ML estimates for real and hypothetical materials (not first-principles results)

At the ML-r²SCAN+rVV10 level, rhombohedral H16C4INO2 (R-3m) shows a formation enthalpy of -0.37 eV per atom.